Estimated by a model fitted to DFT

Task: estimate the ML-HSE06 result for arsenic diffusing interstitially in Al₂O₃ (space group No. 12) (θ-phase, neutral charge state).
Answer: migration barrier 0.22 eV

Q: What does surrogate r2SCAN give for Au migration by the interstitial mechanism in ZrO2 (space group P42/nmc) (tetragonal, charge +1)?
A: The migration barrier is 1.54 eV.

Q: What does ML-predicted r2SCAN give for phosphorus-vacancy-assisted migration of phosphorus-site arsenic in GaP (space group No. 216) (zinc-blende, 1- charge state)?
A: The migration barrier is 2.76 eV.

Q: What does ML-predicted r2SCAN give for boron diffusing interstitially in YF₃ (space group No. 62) (orthorhombic, 3+ charge state)?
A: The migration barrier is 1.01 eV.

Task: estimate the ML-estimated r2SCAN result for oxygen-vacancy-assisted migration of oxygen-site selenium in Ga₂O₃ (space group No. 12) (β-phase, neutral charge state).
Answer: migration barrier 3.62 eV

Q: What does ML-predicted r2SCAN give for lanthanum diffusing interstitially in YOF (space group No. 166) (rhombohedral, 3+ charge state)?
A: The migration barrier is 2.39 eV.

Q: What does estimated HSE06 give for tantalum diffusing interstitially in WS₂ (space group No. 194) (bulk 2H, 1+ charge state)?
A: The migration barrier is 1.35 eV.

Q: What does ML-HSE06 give for Be migration by the interstitial mechanism in Sc2O3 (space group Ia-3) (bixbyite, charge +2)?
A: The migration barrier is 1.84 eV.

Task: estimate the surrogate r2SCAN result for Ga migration by the interstitial mechanism in C (space group Fd-3m) (diamond-cubic, charge 0).
Answer: migration barrier 2.97 eV

Task: estimate the ML-predicted HSE06 result for chromium diffusing interstitially in ordered Hf₀.₅Zr₀.₅O₂ (space group No. 7) (ordered ferroelectric, 3+ charge state).
Answer: migration barrier 2.66 eV

Task: estimate the ML-estimated r2SCAN result for hafnium diffusing interstitially in ordered In₀.₅Ga₀.₅As (space group No. 115) (ordered zinc-blende, neutral charge state).
Answer: migration barrier 1.19 eV

Q: What does ML-estimated r2SCAN give for bismuth diffusing interstitially in La₂O₃ (space group No. 164) (hexagonal, 1+ charge state)?
A: The migration barrier is 0.82 eV.